ML-r2SCAN+rVV10 gives Cd3K4Te5 in No. 33 a directionally averaged lattice thermal conductivity κl at 300 K for a monoisotopic composition (Peierls–Boltzmann equation, r2SCAN) of 0.4 W/(m·K).
ML-r²SCAN predicts that SnMgCu2Se2S2 in No. 42 (T = 300 K) has a lattice thermal conductivity without isotope scattering of 5 W/(m·K).
ML-r²SCAN predicts that BaSb2O6 in No. 162 (T = 300 K) has a lattice thermal conductivity without isotope scattering of 8 W/(m·K).
ML-r²SCAN gives AlTiHf2Ge3BrO12 in No. 146 (temperature: 300) a directionally averaged lattice thermal conductivity κl at 300 K for a monoisotopic composition (Peierls–Boltzmann equation, r2SCAN) of 6 W/(m·K).
ML-r2SCAN+rVV10 predicts that BiSrLi in No. 62 (T = 300 K) has a lattice thermal conductivity without isotope scattering of 2.7 W/(m·K).
ML-r²SCAN gives AsPN2 in No. 122 (T = 300 K) a lattice thermal conductivity without isotope scattering of 26 W/(m·K).
ML-r2SCAN+U gives GaCoLa2O6 in No. 148 (T = 300 K) a lattice thermal conductivity without isotope scattering of 3 W/(m·K).
ML-r2SCAN+rVV10 predicts that SnMgHo2Y2Te8 in No. 12 (temperature: 300) has a directionally averaged lattice thermal conductivity κl at 300 K for a monoisotopic composition (Peierls–Boltzmann equation, r2SCAN) of 1.4 W/(m·K).
ML-r²SCAN gives Ir4ScLa3S12 in No. 23 (T = 300 K) a lattice thermal conductivity without isotope scattering of 3.0 W/(m·K).
ML-r2SCAN+rVV10 predicts that ordered K0.5Li0.5AgCl2 in No. 23 (T = 300 K) has a lattice thermal conductivity without isotope scattering of 0.5 W/(m·K).
ML-r2SCAN+U predicts that Mo2CuSrO8 in No. 148 (T = 300 K) has a lattice thermal conductivity without isotope scattering of 1.2 W/(m·K).
ML-r²SCAN predicts that Ta4Ti2Ca7O21 in No. 166 (T = 300 K) has a lattice thermal conductivity without isotope scattering of 2.6 W/(m·K).
ML-r2SCAN+rVV10 gives SrI2 in No. 164 a directionally averaged lattice thermal conductivity κl at 300 K for a monoisotopic composition (Peierls–Boltzmann equation, r2SCAN) of 1.6 W/(m·K).
ML-r2SCAN+rVV10 predicts that Cd8SbAsP2I4 in No. 81 has a directionally averaged lattice thermal conductivity κl at 300 K for a monoisotopic composition (Peierls–Boltzmann equation, r2SCAN) of 0.6 W/(m·K).
ML-r2SCAN+rVV10 predicts that Sn3S2Cl2 in No. 12 (temperature: 300) has a directionally averaged lattice thermal conductivity κl at 300 K for a monoisotopic composition (Peierls–Boltzmann equation, r2SCAN) of 1.1 W/(m·K).
ML-r²SCAN gives AuBiPb2S4 in No. 11 (temperature: 300) a directionally averaged lattice thermal conductivity κl at 300 K for a monoisotopic composition (Peierls–Boltzmann equation, r2SCAN) of 0.8 W/(m·K).